Machine-learning estimates, not calculations

| Formula | Theory | Remark | Work of separation [J/m²] |
|---|---|---|---|
| P4/nmm Ta2Se(001) on Fm-3m Ni(100) | ML-r²SCAN+rVV10 | - | 1.93 |
| film of V2AlC (10-10) [P63/mmc] on BaPdS2 (010) [Cmcm] | ML-r²SCAN+rVV10 | this method failed a lab check: work of separation | 1.09 |
| film of MoO2 (10-1) [P21/c] on ZnPtF6 (01-12) [R-3] | ML-r²SCAN+rVV10 | this method failed a lab check: work of separation | 1.11 |
| film of LiPb (11-20) [R-3m] on YGe (001) [Cmcm] | ML-r²SCAN+rVV10 | - | 1.09 |
| film of Pt3Te4 (0001) [R-3m] on NbN (10-12) [P-6m2] | ML-r²SCAN+rVV10 | - | 2.09 |
| film of Sc3InN (100) [Pm-3m] on TbTe (100) [Fm-3m] | ML-r²SCAN+rVV10 | - | 1.78 |
| film of Pd4S (001) [P-421c] on Y2BiO2 (101) [I4/mmm] | ML-r²SCAN+rVV10 | - | 2.22 |
| film of Ge (100) [Fd-3m] on In4Se3 (100) [Pnnm] | ML-r²SCAN+rVV10 | - | 1.33 |
| film of HgPo (110) [Fm-3m] on Cu2ZnSiTe4 (001) [I-42m] | ML-r²SCAN+rVV10 | this method failed a lab check: work of separation | 0.7 |
| P4/ncc Sr3SiO5(100) on Cmcm InPO4(010) | ML-r²SCAN+rVV10 | - | 1.11 |
| film of Zn (0001) [P63/mmc] on W (110) [Im-3m] | ML-r²SCAN+rVV10 | - | 3.1 |
| I4/mcm Fe2B(001) on Fm-3m Ir(100) | ML-r²SCAN+rVV10 | - | 5.73 |
| film of Cr (111) [Im-3m] on TiIr3 (111) [Pm-3m] | ML-r²SCAN+rVV10 | - | 4.51 |
| film of Hf3Ge2 (100) [P4/mbm] on Nb2C (100) [Pnma] | ML-r²SCAN+rVV10 | - | 3.69 |
| P63/m Nb3Se4(10-10) on I4/mmm Ba2HfS4(001) | ML-r²SCAN+rVV10 | this method failed a lab check: work of separation | 0.89 |
| film of Ti2N (110) [P42/mnm] on GaN (10-10) [P63mc] | ML-r²SCAN+rVV10 | this method failed a lab check: work of separation | 3.02 |